Estimates only: a machine-learned model predicted what each named method would give, and no value below is a calculation or measurement. Some random noise has been added.

The ML-DFT-HSE06 prediction for the association energy (> 0 is attractive) for neutral defects of a pair made of the vanadium interstitial and a copper substitutional on silicon in zinc-blende Si0.5Ge0.5 (alloy with ordered site occupancy) is 2.4 eV.
This section concerns the defect in diamond cubic Si (Fd-3m) made by adding the sodium interstitial to a complex of one vacancy and four Te on adjoining lattice sites (remark: all defects neutral), whose binding energy of the added interstitial in ML-DFT-HSE06 is 0.8 eV.
For the association energy for neutral pair from neutral constituents (isolated defects minus complex) of Ba on Si's site next to interstitial Na in zinc-blende SiGe (F-43m, an ordered alloy), ML-DFT-HSE06 yields 2.2 eV.
Method: ML-DFT-HSE06; property: binding energy of the complex (neutral defects, energy released on pairing); structure: the Cu-La pair (Cu_i–La_Si) in zincblende SiGe (chemically ordered alloy); value: 2.3 eV.
Entry for a Fe_Ge-Y_Ge pair in zinc-blende Si0.5Ge0.5 (chemically ordered alloy): ML-DFT-HSE06 complex binding energy (neutral defects, energy cost of separating the pair) = 1.53 eV.
The table lists the ML-DFT-HSE06 binding energy (neutral pair from neutral constituents, positive = bound) for Ba on Si's site next to Sc on Si's site in diamond cubic Si (Fd-3m) as about 2.7 eV.
What does ML-DFT-HSE06 give for the binding energy (> 0 is attractive) for neutral defects of a pair made of Sn on the Si site and Be on the Ge site in zinc-blende SiGe (ordered alloy structure)? 0.3 eV.
According to ML-DFT-HSE06, the binding energy (positive if they attract) (between neutral defects) for the carbon-antimony pair (C_i–Sb_Si) in zinc-blende SiGe (F-43m, #216, compositionally ordered alloy) equals 0.9 eV.
The ML-DFT-HSE06 functional places the binding energy (positive if they attract) (between neutral defects) for interstitial platinum neighboring substitutional phosphorus in diamond-cubic germanium at 1.00 eV.
Density functional theory with ML-DFT-HSE06 puts the binding energy (positive if they attract) (between neutral defects) for a Se–H defect pair (Se_{Ge}–H_{i}) in diamond-cubic Ge (No. 227) at 0.9 eV.
For the E_bind (neutral defects, positive means attraction) of the Ru_i–C_Si center in zinc blende SiGe (an ordered alloy), ML-DFT-HSE06 yields -0.2 eV.
In the ML-DFT-HSE06 description of O on Si's site next to interstitial Hf in diamond cubic Si (Fd-3m), the binding energy (positive if they attract) (between neutral defects) is about 3.05 eV.
